| Formula | Space group | Theory | Bulk modulus [GPa] |
|---|---|---|---|
| monoclinic Bi₄Tl₂O | P2₁/m | ML-r2SCAN | 21.2 |
| tetragonal Ta₃B₂ | P4/mbm | ML-r2SCAN | 275 |
| triclinic Bi₆TeO₁₂ | P1̄ | ML-LDA | 72 |
| CaZnSiO4 | Pnma | ML-r2SCAN+D4 | 114 |